BaCuSb in I4_1md by ML-HSE → predicted Eg 0.46 eV